Task: estimate the ML-HSE06 result for Sr2C2S6 [P21/c].
Answer: ε∞ 4.15

Q: What does ML-r²SCAN give for the (110) facet of Zn2SnGeP4 [I-4]?
A: The surface energy per unit area is 0.89 J m-2.

Q: What does ML-r²SCAN+rVV10 give for the (210) facet of CaCd3S4 [Pm-3m]?
A: The surface energy per unit area is 0.72 J m-2.

Q: What does ML-r²SCAN+rVV10 with HSE06 band edges give for copper substituting for magnesium in Mg2HgCdSe4 [I-42m] (at the chemical potential limit most favorable to the defect) (remark: further charges may be stable)?
A: The defect formation energy at mid-gap is 0.54 eV.